Q: What does ML-r2SCAN with HSE06 band edges give for Ga$_2$AsSb(110) contacted by HfNi$_2$Ga (remark: this method failed a lab check)?
A: The electron injection barrier is 0.00 eV.

Task: estimate the ML-r2SCAN+rVV10 result for GeTe$_2$ in bilayer form (remark: this method failed a lab check).
Answer: separation work 0.334 J/m2

Q: What does ML-r2SCAN+rVV10 give for KLaSe4 (P4/nbm)?
A: The formation energy per atom is -1.43 eV per atom.

Q: What does ML-r2SCAN meta-GGA give for Li8 O6 Si1 (#185)?
A: The static ε$_r$ is 6.6.

Task: estimate the ML-r2SCAN meta-GGA result for the (109) face of LaPtGe$_2$ (lanthanum platinum germanide) (#71).
Answer: surface energy γ 1.03 J/m2

Task: estimate the ML-r2SCAN meta-GGA result for amorphous Sb53Al43Zn4 oxide (remark: a learned potential made the glass).
Answer: DC dielectric constant 12.1

Task: estimate the ML-r2SCAN meta-GGA result for the V–Ti antisite pair in Al15 Ga5 Li4 Ni1 Ti3 V12 (#5) (charge: 0).
Answer: formation energy of a close antisite pair -0.06 eV

Q: What does ML-r2SCAN+rVV10 give for amorphous Sb$_{0.37}$Te$_{0.63}$ (remark: a learned potential made the glass)?
A: The ΔE$_f$ is 0.01 eV per atom.

Q: What does ML-r2SCAN meta-GGA give for intermetallic Rh$_3$ZnIn$_2$ (#123)?
A: The compression modulus is 180 GPa.

Q: What does ML-r2SCAN meta-GGA give for an intermetallic Hf$_4$Os$_3$Zn(001) slab (#123)?
A: The surface energy γ is 2.10 J/m2.

Task: estimate the ML-r2SCAN meta-GGA result for a (116)-oriented surface of TmCo2Ge2 (I4/mmm).
Answer: E$_{vac}$ − E$_F$ 4.20 eV

Q: What does ML-r2SCAN meta-GGA give for amorphous silicon strontium oxynitride (Sr/(Si+Sr) = 0.09, N/(N+O) = 0.54) (remark: a learned potential made the glass)?
A: The DC dielectric constant is 7.41.

Task: estimate the ML-r2SCAN+rVV10 result for SiW2S6 (P-3m1).
Answer: formation energy per atom -0.78 eV per atom

Q: What does ML-r2SCAN+rVV10 give for Cmcm HfSi2(021) on P-3m1 TiTe2(0001) (remark: this method failed a lab check)?
A: The interface separation energy is 0.52 J/m2.

Task: estimate the ML-evGW0 result for As2 Se5 (#223).
Answer: estimated E$_{gap}$ 2.14 eV

Task: estimate the ML-r2SCAN with HSE06 band edges result for a Li atom occupying a Ba lattice site in Ba$_2$TiO$_4$ (barium titanium oxide) (#62) (remark: further charges may be stable).
Answer: acceptor ionization energy (0/-) 1.19 eV

Q: What does ML-r2SCAN meta-GGA give for Ra$_3$Bi$_4$O$_{12}$ (radium bismuth oxide) (#123)?
A: The estimated E$_{gap}$ is 0.00 eV.

Task: estimate the ML-HSE06 hybrid DFT result for intermetallic Na$_3$In$_3$Sn$_5$ (#215).
Answer: estimated E$_{gap}$ 0.34 eV

Q: What does ML-r2SCAN with HSE06 band edges give for YAu on SiGe(110) (remark: this method failed a lab check)?
A: The electron injection barrier is 0.57 eV.

Task: estimate the ML-r2SCAN meta-GGA result for Cu2 Pb1 S3 Se1 Si1 (#1).
Answer: m$_e$* 0.47 m_0

Task: estimate the ML-r2SCAN+rVV10 result for amorphous Si$_{0.83}$B$_{0.12}$P$_{0.05}$O$_{1.97}$ (remark: a learned potential made the glass).
Answer: mass density 2.18 g/cc

Q: What does ML-r2SCAN meta-GGA give for a neutral missing Na atom in NaAlO$_2$ (sodium aluminum oxide) (#1) (Na-rich conditions)?
A: The ΔE$_f$ is 4.70 eV.

Task: estimate the ML-r2SCAN meta-GGA result for Ni3B on GaSb(001).
Answer: interfacial energy 0.90 J/m2

Q: What does ML-r2SCAN+rVV10, without spin-orbit coupling, over all directions give for B2 Se4 Zn1 (#81)?
A: The m$_e$* is 0.46 m_0.

Task: estimate the ML-r2SCAN meta-GGA result for amorphous Si$_{0.47}$P$_{0.53}$ (remark: a learned potential made the glass; the modulus is about 15% above a fully relaxed glass's).
Answer: Young's modulus of elasticity 68 GPa

Q: What does ML-r2SCAN meta-GGA give for intermetallic Cu$_2$In$_3$ (#164)?
A: The estimated E$_{gap}$ is 0.00 eV.

Q: What does an ML model of the study of a defect (r2SCAN+rVV10, against HSE06's band edges) give for S on Se's site in SiSe2 (I-42d) (remark: further charges may be stable)?
A: The defect formation enthalpy at mid-gap E$_F$ under the growth conditions most favourable to the defect is 0.02 eV.

Q: What does ML-r2SCAN+rVV10 with HSE06 band edges give for P6$_3$/m Ba$_4$Ta$_2$O$_9$(0001) on a Fm-3m MgSe(100) substrate?
A: The VBO (Ba$_4$Ta$_2$O$_9$ − MgSe) is 0.90 eV.

Task: estimate the ML-r2SCAN with HSE06's shift result for amorphous Ge27Si4Bi64Se5 (remark: a learned potential made the glass; this method failed a lab check).
Answer: estimated E$_g$ (Tauc) 0.57 eV

Task: estimate the ML-r2SCAN+rVV10 result for a neutral missing S atom in Ba$_2$S$_3$ (barium sulfide) (#8) (S-rich conditions).
Answer: ΔE$_f$ 0.79 eV

Q: What does ML-r2SCAN+rVV10 give for Fm-3m NbC(100) on F-43m ZnS(110), fit 2 (remark: this method failed a lab check)?
A: The interface separation energy is 0.67 J/m2.

Task: estimate the ML-r2SCAN+rVV10 with HSE06 band edges result for P63/m LaBr3(10-10) on P4mm BaTiO3(210).
Answer: VBO (LaBr$_3$ − BaTiO$_3$) 0.29 eV